Estimates, from a fitted model

Columns: ML-estimated mean atomic volume [Å³]; ML-estimated enthalpy of formation [eV per atom]; ML-estimated bulk modulus [GPa]
CoEuO3 | 10.76 -2.4 180
Ce2IrO2 | 17.26 -2.6 130
Ba2O6ScY | 15.33 -3.3 120
C2F3Hg3NiSe2 | 19.77 -0.71 29
BaAg2O2 | 18.49 -1.3 67
Gd3CoSn2 | 25.1 -0.71 63
I2K4O10S | 17.30 -1.4 25
As3InRb6 (space group P2_1/m) | 37.5 -0.54 19
SrH5C3SeO6 | 11.00 -1.2 28
AuHoMn2 | 18.52 -0.39 100
Rb2ZnAlCl7 | 28.8 -2.0 14
Co7Yb2Zr3 | 15.54 -0.31 130
Na2O3Ti | 13.04 -2.7 65
Au2F12MgZn2 | 13.25 -2.0 31
GdCaCl | 29.3 -1.5 36
BiH6I2NO2Ta3 | 16.01 -0.76 32